A fitted model's guesses for real and hypothetical materials (not calculations)

We ran ML-r2SCAN on a learned potential's paths on interstitial La diffusion in intermetallic Ni2FeLa4 in I4/mmm (path: the easiest) and found that its E_m is 0.37 eV.
We ran ML-HSE06 on Al6Ga2GeO20Si3 in P-1 and found that its ε_∞ is 2.94.
When manganese rhodium molybdenum sulfide (MnRhMoS6) in P-31c is calculated with ML-HSE06, the predicted bandgap is 0.00 eV.
We ran ML-r2SCAN+rVV10 on PtV2Se6 in C2/m and found that its plasma energy is 1.71 eV.
When amorphous germanium-antimony-tellurium-selenium (16 at.% Ge, 21 at.% Sb, 11 at.% Te and 52 at.% Se) is calculated with ML-r2SCAN+D3 (remark: a learned potential made the glass), the predicted bandgap without tail states is 1.55 eV.
When the In0.1875Al0.125Ga0.6875As/AlAs0.8125P0.1875 interface, coherently strained to (001)-oriented GaAs is calculated with ML-HSE06 with spin–orbit coupling (remark: this method failed a lab check), the conduction band step from In0.1875Al0.125Ga0.6875As to AlAs0.8125P0.1875 is 0.07 eV.
When intermetallic La2ScPd9 in P63/mmc is calculated with ML-r²SCAN, the bulk modulus B_0 is 130 GPa.
We ran ML-r2SCAN+rVV10 on FrRbIn2Ga3Se8 in P-1 (temperature: 300) and found that its average LTC at 300 K excluding isotope scattering, from r2SCAN Boltzmann transport calculations is 0.47 W m⁻¹ K⁻¹.
When YF3(111) covered by RuAl(110) is calculated with ML-r2SCAN+rVV10 with HSE06 band edges, the barrier height Φ_Bn is 3.97 eV.
When intermetallic RhPdPt2 in P4/mmm is calculated with ML-r²SCAN, the bulk resistivity at room temperature is 9.2 micro-ohm cm.
We ran ML-r²SCAN on barium lanthanum niobium nitride (Ba2LaNbN4) in P4/mcc (evaluated at temperature T = 300 K) and found that its lattice thermal conductivity without isotope scattering is 2.19 W m⁻¹ K⁻¹.
We ran ML-r²SCAN on hafnium manganese boride (HfMn4B2) in Cmmm and found that its ΔE_f is -0.33 eV/atom.
We ran ML-r2SCAN+rVV10 on amorphous Si41Ga40Y19 oxide (remark: a learned potential made the glass) and found that its formation energy per atom is -2.75 eV/atom.
When C6N6PtRb2 in P-31m is calculated with ML-r2SCAN+rVV10, the shear modulus is 4.84 GPa.
We ran ML-r²SCAN on trisodium arsenide (Na3As) in P63/mmc and found that its average LTC at 300 K excluding isotope scattering, from r2SCAN Boltzmann transport calculations is 1.37 W m⁻¹ K⁻¹.
We ran ML-r²SCAN on Zr3La on amorphous ZrO2 (remark: a learned potential made the glass; this method failed a lab check) and found that its EWF is 3.61 eV.
We ran ML-r2SCAN+rVV10 on amorphous antimony-tellurium-selenium (32 at.% Sb, 19 at.% Te and 49 at.% Se) (remark: a learned potential made the glass) and found that its ρ is 5.36 g/cm³.
We ran ML-r²SCAN on intermetallic Sc2HfCu(101) surface in P4/mmm and found that its surface energy σ is 1.57 J/m².
When B2AsP in Pmc21 is calculated with ML-r²SCAN, the bulk modulus B_0 is 155 GPa.
When the Cl_O defect in Bi6O20P4Sr in P-1 (at the allowed chemical potentials that minimize its formation energy) is calculated with ML-r2SCAN with HSE06 band edges (remark: further charges may be stable), the formation energy with the Fermi level at midgap is 1.41 eV.
When Ag2GdNiPd3V in P1 is calculated with ML-r2SCAN, quasi-harmonic to first order, the direction-averaged linear expansion coefficient α_L(300 K) computed with the r2SCAN functional is 14.2 ppm/K.
We ran ML-r2SCAN+rVV10 on 1L-InSe in contact with Os(0001) and found that its ideal work of separation (unrelaxed) is 2.15 J/m².
When lanthanum yttrium chromium oxide (LaY3Cr4O12) in Pm is calculated with ML-r2SCANh, the ΔE_f is -3.23 eV/atom.
When lithium cadmium chloride (LiCdCl3) in C2/m is calculated with ML-HSE06, the predicted bandgap is 5.21 eV.